Estimated by a model fitted to DFT

Calculations on As on Hf's site next to interstitial Cu in polar orthorhombic HfO2 with ML-estimated HSE06 (remark: shallow levels aren't counted) yield an energy of the -2/-4 transition above the valence band top of 5.37 eV.